Rough figures, taken from calculations and perturbed at random

When C on O's site next to interstitial Li in monoclinic HfO2 (P21/c) is calculated with approximate HSE, the pairing energy for (C_O-Liᵢ)⁰ formed from C_O⁻ + Liᵢ⁺ (positive if bound) is 0.75 eV.